- monolayer SnS on Cu(111): ML-r2SCAN+rVV10 with HSE06 band edges (remark: this method failed a lab check) n-type Schottky barrier 0.90 eV
- Mg2Sc3AlZn7Co3 [R3m]: ML-DFT (r2SCAN) estimated band-gap energy 0.00 eV
- La2HfO5 [P-4m2]: ML-r2SCANh static εr 16.6
- 64.4TiO2–24.4MgO–11.1Ta2O5 glass (mol%): ML-r2SCAN+rVV10 (remark: a learned potential made the glass) mass density ρm 4.92 g/cm^3
- β-AlGaO3/β-Al1.5Ga0.5O3, pseudomorphic on β-Al0.25In0.25Ga1.5O3(001): an ML model of a dielectric-dependent hybrid + spin-orbit coupling (remark: this method failed a lab check) Ev(first layer) - Ev(second layer) 0.19 eV
- Li4TeBr2 [Cmmm]: ML-DFT (r2SCAN) estimated band-gap energy 3.18 eV
- Cd5Te4Se2 [Pnnm]: ML-DFT (r2SCAN) (remark: without LO-TO splitting) top zone-centre optical mode 195 cm⁻¹
- Ba0.5Ca0.5Hf0.25Ti0.75O3/PbTi0.75Ge0.25O3, pseudomorphic on BiSc0.75In0.25O3(001): an ML model of a dielectric-dependent hybrid + spin-orbit coupling (remark: this method failed a lab check) Ec(second layer) - Ec(first layer) -0.07 eV